Learned estimates of DFT results for real and hypothetical materials.

formula; theory; remark; static relative permittivity
amorphous In87Co9La4 oxide; ML-DFT (r2SCAN); a learned potential made the glass; 16.5
amorphous Al34C58O8 (at.%, 2.909 g/cm3); ML-DFT (r2SCAN); a learned potential made the glass; 14.4
amorphous (La2O3)0.439(BaO)0.561; ML-DFT (r2SCAN); a learned potential made the glass; 21.3
amorphous Ga33Ge26Te3Se38 (at.%); ML-DFT (r2SCAN); a learned potential made the glass; 16.2
amorphous (ZrO2)0.64(SiO2)0.26(WO3)0.1; ML-DFT (r2SCAN); a learned potential made the glass; 14.8
amorphous Al73B13Si9Ti5 oxide; ML-DFT (r2SCAN); a learned potential made the glass; 7.9
amorphous (SiO2)0.64(B2O3)0.163(ZnO)0.198; ML-DFT (r2SCAN); a learned potential made the glass; 4.70
amorphous Zr0.73La0.27O1.14N0.49; ML-DFT (r2SCAN); a learned potential made the glass; 27.1
amorphous Si33As34Se33 (at.%); ML-DFT (r2SCAN); a learned potential made the glass; 9.4
amorphous Sb28Te6S66; ML-DFT (r2SCAN); a learned potential made the glass; 17.5
amorphous K55Si29Fe16 oxide; ML-DFT (r2SCAN); a learned potential made the glass; 7.6
amorphous Si74Zr26 oxynitride with 28% N; ML-DFT (r2SCAN); a learned potential made the glass; 8.5
amorphous (Ta2O5)0.493(ZrO2)0.507; ML-DFT (r2SCAN); a learned potential made the glass; 20.2
amorphous (Nb2O5)0.379(GeO2)0.441(TiO2)0.179; ML-DFT (r2SCAN); a learned potential made the glass; 15.4
amorphous (Nb2O5)0.313(Bi2O3)0.214(ZrO2)0.382(TiO2)0.092; ML-DFT (r2SCAN); a learned potential made the glass; 25.7
amorphous (CaO)0.844(Al2O3)0.156; ML-DFT (r2SCAN); a learned potential made the glass; 12.2
amorphous Mg12Se68S20 (at.%); ML-DFT (r2SCAN); a learned potential made the glass; 8.1
amorphous Ge44As15Sb41 (at.%); ML-DFT (r2SCAN); a learned potential made the glass; 30.5
amorphous HfO0.69N0.88; ML-DFT (r2SCAN); a learned potential made the glass; 25.6
amorphous Al0.6Hf0.24Si0.16O1.46N0.16; ML-DFT (r2SCAN); a learned potential made the glass; 10.5
amorphous (Ta2O5)0.724(PbO)0.276; ML-DFT (r2SCAN); a learned potential made the glass; 20.0
amorphous Ge78Te22; ML-DFT (r2SCAN); a learned potential made the glass; 25.9
amorphous (TiO2)0.528(PbO)0.348(La2O3)0.124; ML-DFT (r2SCAN); a learned potential made the glass; 25.0
amorphous (ZrO2)0.71(La2O3)0.226(Y2O3)0.065; ML-DFT (r2SCAN); a learned potential made the glass; 23.9